Properties predicted by machine learning for real and hypothetical materials.

Calculations on the (100) surface of Ca₂CrNbO₆ (P2₁/c) with ML-r²SCAN+U yield a predicted E_gap at the surface of 1.98 eV.